Estimates from a network trained on simulations for materials that may not exist (not first-principles results).

Task: estimate the ML-r²SCAN result for RbBiW2O8 (space group C2/c, #15) (at a temperature of 300 K).
Answer: lattice thermal conductivity κl in the absence of isotopic disorder 1.4 W/mK

Task: estimate the ML-r²SCAN result for ordered Cs2Cd1.5Zn1.5SiSe6 (space group C2, #5).
Answer: average lattice thermal conductivity κL at 300 K without isotope scattering (Boltzmann transport equation, r2SCAN) 0.5 W/mK

Task: estimate the ML-r²SCAN result for Ba6Nb5Pt3N6 (space group I4/mmm, #139).
Answer: intraband plasma frequency 2.7 eV

Q: What does ML-HSE06 give for C10H15N3O2 (space group P2/c)?
A: The predicted electronic band gap is 4.3 eV.